Approximate values from a learned model for real and hypothetical materials (not calculations).

crystal & symmetry & method & result \\
\hline
(100) RhAsS surface & #14 & ML-r²SCAN+rVV10 & surface energy σ 1.20 J/m² \\
C18H17NO4 & #4 & ML-HSE06 & estimated bandgap 3.87 eV \\
Pd5CuHg3 & I4mm & ML-r2SCAN & modulus of rigidity (G) 36.4 GPa \\
Sr6Ag2Au & #14 & ML-r2SCAN & free-carrier plasma frequency 2.01 eV \\